# Learned estimates of DFT results for materials that may not exist (not simulated directly)

## Sr2VO4F (Pbca, No. 61)
ML-HSE results
electronic permittivity: 2.9

## hexagonal Al5C3N (0001)/tetragonal LuPO4 (100) heterointerface
ML-r2SCAN+rVV10 with HSE06 band edges results
valence offset (film less substrate): 4.0 eV

## Zn (0001)/YPO4 (100) interface
ML-r2SCAN+rVV10 results
remark: this method failed a lab check
work of separation: 0.5 J/m²

## amorphous Ba20Ge50Y30
ML-r2SCAN+rVV10 results
remark: a learned potential made the glass
Young's modulus: 48 GPa

## R-3c Ga2O3(0001) on Fm-3m Rb2Te(111)
ML-r2SCAN+rVV10 with HSE06 band edges results
valence offset (film less substrate): -2.0 eV

## c-BN (001)/Nb4N5 interface
ML-r²SCAN results
interface energy: 3.5 J/m²

## Dy5AsS5 (C2/m, No. 12)
ML-HSE results
remark: 4f levels left out
predicted band gap: 0.0 eV

## InAlAs2 (001)/Hf4CuSi4 interface
ML-r2SCAN with HSE06 band edges results
remark: this method failed a lab check
electron barrier: 0.5 eV

## SiGa3Al3 (P-1)
ML-r²SCAN results
formation energy: 0.1 eV/atom

## Na2BeSiS4 (P-1, No. 2)
ML-r2SCAN+rVV10 results
hole mass: 1.5 m_e

## YIn0.75Al0.25O3/PbHfO3 heterojunction, pseudomorphic on LaInO3(001)
an ML model of a dielectric-dependent hybrid+SOC results
remark: this method failed a lab check
electron barrier from the first layer into the second: -0.8 eV

## Pr3Co5O12 (I-43m, No. 217)
ML-r²SCAN results
electron effective mass: 4 m_e

## Te8Ir3Pt14 (I4/mmm, No. 139), (105) surface plane
ML-r2SCAN+rVV10 results
work function: 4.7 eV

## Ti (11-20)–single-layer HfSe2 interface
ML-r2SCAN+rVV10 results
unrelaxed work of separation: 2.8 J/m²

## ordered SiSe1.5S0.5 (Cm, No. 8), F substitutional on Se
ML-r2SCAN+rVV10 with HSE06 band edges results
remark: further charges may be stable
transition level above valence band (0/-1): 2.1 eV

## ZrIr4Zn (F-43m)
ML-r2SCAN, quasi-harmonic to first order results
mean linear thermal expansion at 300 K by r2SCAN: 8 10⁻⁶/K

## NaAg7Cd4Si4S16 (P1, No. 1)
ML-r²SCAN results
electronic permittivity: 5.6

## Sr2InO3Cl (P-421m, No. 113), Se substitutional on Cl
ML-r2SCAN with HSE06 band edges results
remark: further charges may be stable
transition level above valence band (0/-1): 1.1 eV

## Mg2Sc2Ta3Zn2N9 (P-3m1, No. 164)
ML-r²SCAN results
shear modulus: 142 GPa

## RbAsCl6 (F-43m, No. 216)
ML-HSE results
predicted band gap: 1.9 eV

## Li4ZnGe (P6/mmm, No. 191), (10-12) surface plane
ML-r²SCAN results
work function: 3.1 eV

## BN (P42/mnm), interstitial Ne
an ML model of the study of a defect (r2SCAN, against HSE06's band edges) results
remark: further charges may be stable
defect's formation energy in mid-gap, under the growth that favours it: 6.9 eV

## amorphous Si28Se39Te33
ML-r²SCAN results
remark: a learned potential made the glass
static dielectric constant: 8

## ScAlV2O6 (P1)
ML-r2SCAN+U and HSE06 results
electronic permittivity: 4.5